These calculated values have been blurred a little, so none is exact

crystal, space group, case, method, remark, result
rhombohedral LaAlO3, R-3c, Hf on Al's site next to a vacancy of La, approximate DFT-HSE06, the host may rearrange around Hf_Al–v_La(+2); a lower state of Hf_Al–v_La(+2) may be missing; the host may rearrange around Hf_Al–v_La(0), transition level above valence band (+2/0) 0.56 eV
C (carbon), No. 227, "Mn_{i} diffusion, diamond-cubic, q = 0, unpaired electrons: 1", approximate DFT-r2SCAN, "If the spin changes on the way, to 3 unpaired electrons, the barrier in r2SCAN could be as low as 1.38 eV; If the spin changes on the way, to 3 unpaired electrons, the barrier in HSE06 could be as low as 0.82 eV", migration barrier (in all three dimensions) 2.11 eV
fluorite calcium fluoride, -, sodium-for-calcium substitution neighboring a fluorine self-interstitial (Na_{Ca}–F_{i}), approximate DFT-HSE06, -, binding energy (positive if they attract) (Na_Ca(0) + F_i(0) → Na_Ca–F_i(0)) 0.6 eV
GaN (gallium(III) nitride), -, manganese-for-gallium substitution neighboring fluorine at an interstitial site (Mn_{Ga}–F_{i}), approximate DFT-HSE06, Mn_Ga–F_i can rearrange into a lower defect; F_i can rearrange into a lower defect, binding energy (positive if they attract) (Fermi level at the valence band's top) -0.05 eV
diamond cubic Si, Fd-3m, Au on Si's site next to interstitial Mn, approximate DFT-HSE06, Au_Si–Mn_i(+2) may not be converged; at or just beyond a band edge in HSE06, transition level above valence band (+2/+1) -0.36 eV
GaAs (gallium(III) arsenide), -, copper-for-gallium substitution neighboring an arsenic-site vacancy (CuGa–VAs), approximate DFT-HSE06, the host may rearrange around Cu_Ga–v_As(-3), transition level above valence band (-1/-3) 0.87 eV
quartz (silicon dioxide), No. 154, arsenic-for-silicon substitution neighboring a silicon-site vacancy (AsSi–VSi), approximate DFT-HSE06, -, binding energy (positive if they attract) (As_Si(+1) + v_Si(-1) → As_Si–v_Si(0)) 3.12 eV
zinc-blende Si0.5Ge0.5, -, "germanium-site vacancy neighboring oxygen at an interstitial site (V_{Ge}–O_{i}), ordered mixed crystal", approximate DFT-HSE06, the host may rearrange around v_Ge–O_i(-1); v_Ge–O_i(-2) can rearrange into a lower defect; the host may rearrange around v_Ge–O_i(-2); v_Ge–O_i can rearrange into a lower defect, transition level above valence band (-1/-2) 0.78 eV
TaC (tantalum monocarbide), No. 225, "V_{Ta}-mediated Ni_{Ta} diffusion, rock-salt", approximate DFT-r2SCAN, -, migration barrier (in all three dimensions) 3.36 eV
diamond-cubic Ge, Fd-3m, As on Ge's site next to Bi on Ge's site, approximate DFT-HSE06, -, transition level above valence band (+2/0) 0.28 eV
Cu2O (copper(I) oxide), No. 224, copper-site vacancy neighboring an oxygen-site vacancy (VCu–VO), approximate DFT-HSE06, the host may rearrange around v_Cu(0), binding energy (positive if they attract) (between neutral defects) 0.2 eV
ordered Hf0.5Zr0.5O2, No. 7, "aluminum-for-hafnium substitution neighboring an yttrium-for-hafnium substitution (AlHf–YHf), ordered mixed crystal", approximate DFT-HSE06, the host may rearrange around Al_Hf–Y_Hf(0), transition level below conduction band (0/-2) 3.93 eV
ferroelectric orthorhombic hafnia, -, silicon-for-hafnium substitution neighboring an oxygen self-interstitial (Si_{Hf}–O_{i}), approximate DFT-HSE06, -, binding energy (positive if they attract) (Si_Hf(+1) + O_i(0) → Si_Hf–O_i(+1)) 1.15 eV
InP (indium(III) phosphide), -, zinc-for-indium substitution neighboring hydrogen at an interstitial site (Zn_{In}–H_{i}), approximate DFT-HSE06, -, binding energy (positive if they attract) (between neutral defects) 2.13 eV
CdTe (cadmium telluride), -, tellurium-site vacancy neighboring hydrogen at an interstitial site (V_{Te}–H_{i}), approximate DFT-HSE06, -, transition level above valence band (+3/+1) 0.1 eV
4H-SiC, P63mc, "vanadium (V, which isn't a vacancy) on Si's site next to interstitial F", approximate DFT-HSE06, -, transition level above valence band (+1/0) 1.29 eV
beta-Ga2O3, C2/m, Ge on Ga's site next to N on O's site, approximate DFT-HSE06, -, transition level above valence band (+1/0) 1.66 eV
ZrSiO4 (zirconium orthosilicate), No. 141, "As_{i} diffusion, zircon-type, q = +3", approximate DFT-r2SCAN, -, migration barrier (along [0 0 1]) 1.74 eV
anatase titania, No. 141, aluminum-for-titanium substitution neighboring a magnesium-for-titanium substitution (AlTi–MgTi), approximate DFT-HSE06, -, binding energy (positive if they attract) (Fermi level at mid-gap) -0.13 eV
InGaZnO4 (IGZO), No. 10, "fluorine-for-oxygen substitution neighboring a nitrogen-for-oxygen substitution (FO–NO), ordered mixed crystal", approximate DFT-HSE06, F_O–N_O(+4) may not be converged, transition level above valence band (+4/+3) -0.09 eV
ZnSe (zinc(II) selenide), -, zinc-site vacancy neighboring a zinc-site vacancy (VZn–VZn), approximate DFT-HSE06, v_Zn–v_Zn can rearrange into a lower defect, binding energy (positive if they attract) (v_Zn(-2) + v_Zn(-2) → v_Zn–v_Zn(-4)) -1.95 eV
Pt (platinum), -, V_{Pt}-mediated W_{Pt} diffusion, approximate DFT-r2SCAN, -, migration barrier (in all three dimensions) 3 eV
ZrO2 (zirconium dioxide), No. 14, "Ge_{i} diffusion, monoclinic, q = +4", approximate DFT-r2SCAN, -, migration barrier (within the (1 0 0) plane) 2.9 eV
cubic Sc2O3, Ia-3, Zr on Sc's site next to Zr on Sc's site, approximate DFT-HSE06, -, transition level above valence band (0/-1) 5.89 eV
zinc-blende GaP, F-43m, Si on Ga's site next to a vacancy of Ga, approximate DFT-HSE06, Si_Ga–v_Ga can rearrange into a lower defect, transition level above valence band (+1/0) 0.05 eV
GeO2 (germania), No. 152, "F_{i} diffusion, α-quartz, q = +1", approximate DFT-r2SCAN, -, migration barrier (along [0 0 1]) 1.12 eV
molybdenite (molybdenum disulphide), No. 194, chlorine-for-sulfur substitution neighboring a molybdenum-site vacancy (ClS–VMo), approximate DFT-HSE06, -, binding energy (positive if they attract) (Fermi level at mid-gap) 2.21 eV
ZnO (zinc(II) oxide), -, sulfur-for-oxygen substitution neighboring lithium at an interstitial site (S_{O}–Li_{i}), approximate DFT-HSE06, -, binding energy (positive if they attract) (between neutral defects) -0.01 eV
h-boron nitride, No. 194, aluminum-for-boron substitution neighboring a nitrogen-site vacancy (AlB–VN), approximate DFT-HSE06, -, transition level above valence band (+1/0) 2.56 eV
zircon-type hafnium orthosilicate, -, hafnium-site vacancy (VHf), approximate DFT-HSE06, the host may rearrange around v_Hf(+1), transition level above valence band (+1/0) 1.29 eV
alpha-aluminum oxide, No. 167, chlorine-for-oxygen substitution neighboring a gallium-for-aluminum substitution (ClO–GaAl), approximate DFT-HSE06, -, binding energy (positive if they attract) (Cl_O(+1) + Ga_Al(+1) → Cl_O–Ga_Al(+2)) 0.01 eV
SnO (stannous oxide), No. 129, "S_{i} diffusion, tetragonal, q = 0", approximate DFT-HSE06, -, migration barrier (within the (0 0 1) plane) 1.07 eV